Approximate values from a learned model for possibly hypothetical materials (not first-principles results):

Ag$_{2}$Pd$_{5}$Ge$_{3}$ [C2/c]; ML-DFT (r2SCAN); DOS at the Fermi level 0.316 per eV per atom
NbCu2Pt [Pmmn]; ML-DFT (r2SCAN); optical reflectivity R at 450 nm 53.1 %
Ca$_{2}$MgPd$_{3}$Sn$_{4}$ [P-4m2]; ML-DFT (r2SCAN); imaginary part of the interband dielectric function at 0.5 eV 63
BaSrAsF [P4/nmm], T = 300 K; ML-DFT (r2SCAN); median v$_{g}$ of heat-carrying phonons 1.91 km/s
ZrNbNi$_{4}$Pt$_{10}$ [I4mm]; ML-DFT (r2SCAN); imaginary part of the interband dielectric function at 5 eV 7.62
Ag$_{2}$Au$_{5}$Ni [I4/mmm]; ML-DFT (r2SCAN); longitudinal sound velocity v$_{L}$ 3.42 km/s
Li2In2TeS3 [C2]; ML-r2SCAN shifted to the HSE06 gap; refractive index n (λ = 589 nm) 2.46
VFeAu$_{2}$ [P4/mmm]; ML-DFT (r2SCAN); absorption cross section per particle volume (C$_{abs}$/V) for a small sphere immersed in water, 700 to 1350 nm 4.18 μm²/μm³